{"compound": "Cmc21 Si2P2O(110) covered by P4/mmm TaRu(101)", "method": "ML-r2SCAN+rVV10", "remark": "this method failed a lab check", "work of separation [J/m²]": 2.8}
{"compound": "orthorhombic ZrNiB4", "space_group": "Cmmm", "method": "ML-DFT-r2SCAN", "shear modulus [GPa]": 163}
{"compound": "BaPt/amorphous HfSiO4 stack, interfacial oxygen 2 nm⁻²", "method": "ML-DFT-r2SCAN", "remark": "a learned potential made the glass; this method failed a lab check", "effective work function [eV]": 3.8}
{"compound": "YHfB3Sb", "space_group": "P-6m2", "method": "ML-DFT-r2SCAN", "shear modulus [GPa]": 81}
{"compound": "triclinic La17Sc15O48", "space_group": "P-1", "system": "Zr on the La site", "method": "ML-r2SCAN with HSE06 band edges", "remark": "further charges may be stable", "transition level above valence band (+1/0) [eV]": 4.8}
{"compound": "monoclinic Cu12Al13Ge3O31(OH)", "space_group": "Pm", "method": "ML-r2SCAN+U and HSE06", "static dielectric constant": 9}
{"compound": "monoclinic ordered Rb2Mg1.5Hg1.5Te4S4", "space_group": "P21/c", "method": "ML-DFT-r2SCAN", "bulk modulus [GPa]": 18}
{"compound": "tetragonal AgCuCdSiSe4", "space_group": "I-4", "system": "Sr on the Ag site", "method": "ML-DD-RSH-CAM", "remark": "further charges may be stable", "transition level above valence band (+1/0) [eV]": 1.8}
{"compound": "orthorhombic TiVO4(OH)", "space_group": "Pbcn", "system": "(021) facet, from the bulk band edges", "method": "ML-DFT-HSE06", "ionization energy [eV]": 9.0}
{"compound": "WNi/amorphous SiO2 stack", "method": "ML-DFT-r2SCAN", "remark": "a learned potential made the glass; this method failed a lab check", "effective work function [eV]": 4.3}
{"compound": "β-Al1.5In0.25Ga0.25O3/β-Al0.75In0.5Ga0.75O3 interface, coherently strained to (001)-oriented β-Al0.5In0.5GaO3", "method": "an ML model of a dielectric-dependent hybrid + SOC", "remark": "this method failed a lab check", "electron barrier from the first layer into the second [eV]": -0.7}
{"compound": "P42/mnm V8N(110)/4H SiC(11-20) interface", "method": "ML-r2SCAN+rVV10 with HSE06 band edges", "remark": "this method failed a lab check", "electron barrier [eV]": 1.5}